largely disordered IrSc on amorphous HfO2
functional: ML-DFT (r2SCAN)
remark: a learned potential made the glass
W_sep (unrelaxed): 4.41 J m⁻²

HfNi2Ga/GaN(10-10)
functional: ML-r2SCAN with HSE06 band edges
remark: this method failed a lab check
n-SBH: 0.79 eV

Sc3SbTe2 (space group Cmcm), (011) surface
functional: ML-r2SCAN+rVV10
work function φ: 3.52 eV

Fm-3m YH2(111) on Fm-3m PbS(100), fit 2
functional: ML-r2SCAN+rVV10 with HSE06 band edges
remark: this method failed a lab check
n-SBH: -0.51 eV

monoclinic C14H18Cl2N2Te2 (space group P21/c, no. 14)
functional: ML-r2SCAN+rVV10
average electron effective mass: 3.5 m_e

CuNbS3 (space group Cmcm)
functional: ML-DFT (r2SCAN)
enthalpy of formation: -0.84 eV atom⁻¹

Pm-3m ScPt(110) on Pnma Bi2S3(100)
functional: ML-r2SCAN+rVV10 with HSE06 band edges
remark: this method failed a lab check
n-SBH: -0.15 eV

tetragonal AlGaB4Sb6 (space group I-4m2, no. 119), Sb_Al center
functional: ML-DD-RSH-CAM
remark: further charges may be stable
(+/0) level relative to the valence band maximum: 0.76 eV

orthorhombic SrCuV2O7 (space group Pnma, no. 62)
functional: ML-hybrid DFT (HSE06)
static dielectric constant ε_0: 9.5

orthorhombic V5Sb2P3Pd5 (space group Pmc21, no. 26), Pd–V antisite pair, charge: 0
functional: ML-DFT (r2SCAN)
antisite pair formation energy (nearby sites): 0.92 eV

orthorhombic CaCdBe(SeO4)F4 (space group Pmma, no. 51)
functional: ML-hybrid DFT (HSE06)
estimated band gap E_g: 5.44 eV

amorphous Sn18In4Se71Te7
functional: ML-DFT (r2SCAN)
remark: a learned potential made the glass
static dielectric constant: 14.1

rhombohedral KO2Se3 (space group R-3m, no. 166)
functional: ML-DFT (r2SCAN)
r2SCAN-BTE orientationally averaged lattice thermal conductivity at 300 K in the isotopically pure limit: 0.59 W m⁻¹ K⁻¹

amorphous (Y0.61Sc0.22La0.17)2O3
functional: ML-r2SCAN+rVV10
remark: a learned potential made the glass
density (d): 5.09 g cm⁻³

trigonal YbGaCl (space group P-3m1, no. 164)
functional: ML-r2SCAN+U+rVV10
modulus of rigidity: 21.1 GPa

PtTe2 monolayer in contact with IrO2(110)
functional: ML-r2SCAN+rVV10 with HSE06 band edges
remark: this method failed a lab check
n-SBH: 0.81 eV